Machine-learning estimates, not calculations

rhombohedral Sb(0001) deposited on cubic NbC(100) by ML-predicted r2SCAN+rVV10 -> separation work 0.7 J/m2
tetragonal AgAlS₂(110) deposited on trigonal MgCl₂(0001) by ML-predicted r2SCAN+rVV10 -> separation work 0.2 J/m2
P63/mmc Lu(0001) on Fm-3m Pt(111) by ML-predicted r2SCAN+rVV10 -> separation work 5.7 J/m2
rhombohedral Ni₃C(11-23) deposited on tetragonal Dy₂O₂Te(102) by ML-predicted r2SCAN+rVV10 (remark: this method failed a lab check: work of separation) -> separation work 1.6 J/m2